Surrogate-model predictions for known or invented materials:

Within an ML model of the study of adsorption in HSE06+D4 (starting from r2SCAN's structures), a (210)-oriented TcFe5 surface (P4/mmm) is found to have an adsorption energy of F by HSE06+D4 of -1.4 eV.
Within ML-RPBE, a (001)-oriented Zr2SiAsV2 surface (P-4m2) is found to have an adsorption energy of CO by RPBE of -1.6 eV.
a (1-11)-oriented SnVO2 surface (P1) was studied in ML-RPBE, where its adsorption energy of C by RPBE equals 3.6 eV.
a (0001)-oriented CaBe2Sb2 surface (P-3m1) was studied in an ML model of the study of adsorption in HSE06 (starting from r2SCAN's structures), where its adsorption energy of S by HSE06 equals -0.2 eV.
a (110)-oriented V5Se4 surface (I4/m) was studied in ML-RPBE, where its adsorption energy of N by RPBE equals 0.7 eV.
The (01-12) surface of In2Hf5N3 (R-3m) was studied in ML-RPBE, where its adsorption energy of OH by RPBE equals -1.6 eV.
Within ML-DFT-r2SCAN, a (111)-oriented LaPt2In3 surface (Fddd) is found to have an adsorption energy of O by r2SCAN of -1.3 eV.
Within ML-RPBE, a (001)-oriented Sc9Si2Ag12Pd4Pt surface (P4/mmm) is found to have an adsorption energy of H by RPBE of -0.1 eV.
a (10-10)-oriented Pb4MgSeS4 surface (P3m1) was studied in ML-BEEF-vdW, on RPBE's structures, where its adsorption energy of H by BEEF-vdW equals 0.7 eV.
Within ML-BEEF-vdW, on RPBE's structures, the (110) surface of ScHf2Si6 (Cmcm) is found to have an adsorption energy of O by BEEF-vdW of -1.8 eV.
a (112)-oriented La3VN5 surface (I4/mcm) was studied in ML-DFT-r2SCAN, where its adsorption energy of H by r2SCAN equals -1.5 eV.
a (10-10)-oriented AgCdScCl6 surface (P-31c) was studied in an ML model of the study of adsorption in HSE06 (starting from r2SCAN+rVV10's structures), where its adsorption energy of H by HSE06 equals 1.2 eV.
Within ML-RPBE, a (10-1)-oriented LiCuZnSiS4 surface (Pc) is found to have an adsorption energy of N by RPBE of 2.2 eV.
Within an ML model of the study of adsorption in HSE06 (starting from r2SCAN's structures), the (100) surface of Nd2SbO4(AsO4) (I-4m2) is found to have an adsorption energy of OH by HSE06 of 2.2 eV.
a (211)-oriented NiVTc2 surface (Fm-3m) was studied in an ML model of the study of adsorption in HSE06+D4 (starting from r2SCAN's structures), where its adsorption energy of S by HSE06+D4 equals -3.2 eV.
Within an ML model of the study of adsorption in HSE06 (starting from r2SCAN+rVV10's structures), a (0001)-oriented CuGe2Se3 surface (P-3m1) is found to have an adsorption energy of S by HSE06 of 0.8 eV.